Estimates from a network trained on simulations for real and hypothetical materials (not calculations).

Compound, Functional, Remark, Mass per unit volume [g/cm^3]
amorphous 36.1Bi₂O₃-61.1ZrO₂-2.8Nb₂O₅ (mol%), ML-r2SCAN+rVV10, a learned potential made the glass, 7.11
amorphous Hf58Y33Si9 oxynitride with 7% N, ML-r2SCAN+rVV10, a learned potential made the glass, 7.55
amorphous 64.9SnO₂-28.7SiO₂-6.4In₂O₃ (mol%), ML-r2SCAN+rVV10, a learned potential made the glass, 5.42
amorphous Zr45Se33Sr22 oxide, ML-r2SCAN+rVV10, a learned potential made the glass, 4.76
amorphous 61.9ZnO-18.6SiO₂-16.5SnO₂-3.1In₂O₃ (mol%), ML-r2SCAN+rVV10, a learned potential made the glass, 5.25
amorphous 95BaO-5HfO₂ (mol%), ML-r2SCAN+rVV10, a learned potential made the glass, 5.62
amorphous Hf50Lu38Mg12 oxide, ML-r2SCAN+rVV10, a learned potential made the glass, 8.91
Fe₆₃Zn₂₃P₁₄ metallic glass, ML-r2SCAN, a learned potential made the glass, 7.24
amorphous 77.3SiO₂-20.9B₂O₃-1.8Li₂O (mol%), ML-r2SCAN+rVV10, a learned potential made the glass, 2.09
amorphous Al84Mo16 oxynitride with 37% N, ML-r2SCAN+rVV10, a learned potential made the glass, 3.74
amorphous Ge49Ta51, ML-r2SCAN+rVV10, a learned potential made the glass, 11.42
amorphous 63.9TiO₂-32.7P₂O₅-3.4Y₂O₃ (mol%), ML-r2SCAN+rVV10, a learned potential made the glass, 3.19
amorphous Mg41Hf36Al23 oxide, ML-r2SCAN+rVV10, a learned potential made the glass, 6.00
amorphous 49.1Al₂O₃-15.2B₂O₃-14.3Sc₂O₃-21.4HfO₂ (mol%), ML-r2SCAN+rVV10, a learned potential made the glass, 4.08
Co₇₁B₁₉Si₁₀ metallic glass, ML-r2SCAN, a learned potential made the glass, 7.91
amorphous Si88Mg12 oxide, ML-r2SCAN+rVV10, a learned potential made the glass, 2.31
amorphous Ta53Fe26Cu21 oxide, ML-r2SCAN+rVV10, a learned potential made the glass, 7.07
a-Ge₁₇Se₅₈S₂₅, ML-r2SCAN+rVV10, a learned potential made the glass, 3.65
Fe₇₇Zr₁₂Ba₁₁ metallic glass, ML-r2SCAN, a learned potential made the glass, 6.60
amorphous 33.9GeO₂-27.1SiO₂-13Sc₂O₃-26HfO₂ (mol%), ML-r2SCAN+rVV10, a learned potential made the glass, 4.82
Co₇₃B₈Fe₆Zr₁₃ metallic glass, ML-r2SCAN, a learned potential made the glass, 8.21
Zr₅₈P₂₃La₁₉ metallic glass, ML-r2SCAN, a learned potential made the glass, 6.13
amorphous 72.4In₂O₃-19WO₃-8.6HfO₂ (mol%), ML-r2SCAN+rVV10, a learned potential made the glass, 7.11
amorphous Ga57Si11Ge13Se19, ML-r2SCAN+rVV10, a learned potential made the glass, 4.99
amorphous Zr61Ni39 oxynitride with 59% N, ML-r2SCAN+rVV10, a learned potential made the glass, 5.74
amorphous 47.8Ta₂O₅-17.4Ga₂O₃-26.1TiO₂-8.7La₂O₃ (mol%), ML-r2SCAN+rVV10, a learned potential made the glass, 6.66
amorphous Sc14As14S36Se36, ML-r2SCAN+rVV10, a learned potential made the glass, 3.55
a-Ge₆₄Sb₂₅Te₁₁, ML-r2SCAN+rVV10, a learned potential made the glass, 5.59
amorphous Si39Hf37La24 oxide, ML-r2SCAN+rVV10, a learned potential made the glass, 5.89
a-Si₀.₅₈Hf₀.₄₂O₁.₀₈₅N₀.₆₁, ML-r2SCAN+rVV10, a learned potential made the glass, 5.74
Fe₇₂Y₁₄B₁₄ metallic glass, ML-r2SCAN, a learned potential made the glass, 6.61
a-As₁₅Si₁₇S₃₇Te₃₁, ML-r2SCAN+rVV10, a learned potential made the glass, 3.62